Properties predicted by machine learning for materials that may not exist:

Crystal; Space group; Theory; Birefringence at long wavelengths
Al₂₄VB₇N₃₂; P1, no. 1; ML-r2SCAN shifted to the HSE06 gap; 0.033
Cs2O2; Cmce; ML-r2SCAN shifted to the HSE06 gap; 0.061
NaAg₂AuO₂; Pnnm, no. 58; ML-r2SCAN shifted to the HSE06 gap; 0.132
Tl₂Zr(AsO₄)₂; P3̄, no. 147; ML-r2SCAN shifted to the HSE06 gap; 0.0160
Pb2(AsO4)I; P21/c; ML-r2SCAN shifted to the HSE06 gap; 0.094
K₂Co(SeO₄)₂·2H₂O; P1̄, no. 2; ML-r2SCAN+U shifted to the HSE06 gap; 0.049
C₁₂H₁₄N₄O₄Mn; P2₁, no. 4; ML-r2SCAN+rVV10 shifted to the HSE06 gap; 0.164
Ba2STe; P4/nmm; ML-r2SCAN+rVV10 shifted to the HSE06 gap; 0.0092
NaNbO₃; P1̄, no. 2; ML-r2SCAN+rVV10 shifted to the HSE06 gap; 0.141
KLi(SH)2; Cm; ML-r2SCAN shifted to the HSE06 gap; 0.030
C₅H₉ErN₂O₈; C222₁, no. 20; ML-r2SCAN+rVV10 shifted to the HSE06 gap; 0.056
Li7HfO6; P-1; ML-r2SCAN+U shifted to the HSE06 gap; 0.261
BaZnOS; P6̄, no. 174; ML-r2SCAN shifted to the HSE06 gap; 0.156
CuAgZrF₇; Pnma, no. 62; ML-r2SCAN shifted to the HSE06 gap; 0.049
MgMn₂GeMo₂O₁₀; P1̄, no. 2; ML-r2SCAN+U shifted to the HSE06 gap; 0.167
Li2Mg2CeO5; C2/m; ML-r2SCAN shifted to the HSE06 gap; 0.107
Si18H20N2F4Se2; P-1; ML-r2SCAN+rVV10 shifted to the HSE06 gap; 0.222
Li₁₄SrSi₄; I4̄2d, no. 122; ML-r2SCAN shifted to the HSE06 gap; 0.053
Tl₂BeGeTe₄; I4̄2m, no. 121; ML-r2SCAN+rVV10 shifted to the HSE06 gap; 0.189
Ba₄SbAsO; C2/c, no. 15; ML-r2SCAN+rVV10 shifted to the HSE06 gap; 0.096
NiGeCl₆; R3̄, no. 148; ML-r2SCAN shifted to the HSE06 gap; 0.0223
RbLiFCl; Cmcm, no. 63; ML-r2SCAN+rVV10 shifted to the HSE06 gap; 0.0131
Cs₂PtCl₄F₂; Pnnm, no. 58; ML-r2SCAN+rVV10 shifted to the HSE06 gap; 0.119
K₂SrCaSb₂; P4̄m2, no. 115; ML-r2SCAN+rVV10 shifted to the HSE06 gap; 0.0170
BaMg₂As₂O₈; R3̄, no. 148; ML-r2SCAN shifted to the HSE06 gap; 0.0120
Ta₂AlCrNi₄O₁₂; Cm, no. 8; ML-r2SCAN+U shifted to the HSE06 gap; 0.033
Y2CdAmO6; I4/mmm; ML-r2SCAN shifted to the HSE06 gap; 0.109
PbSb₂(PO₄)₂(P₂O₇)₂; R3̄, no. 148; ML-r2SCAN+rVV10 shifted to the HSE06 gap; 0.0111
C18Br12ICu2N4O2; Ama2; ML-r2SCAN+rVV10 shifted to the HSE06 gap; 0.30
Tl2PuBr2Cl4; C2/m; ML-r2SCAN+rVV10 shifted to the HSE06 gap; 0.061
CaHCl3; C2/m; ML-r2SCAN+rVV10 shifted to the HSE06 gap; 0.109
CeMnO4; I41/a; ML-r2SCAN+U shifted to the HSE06 gap; 0.115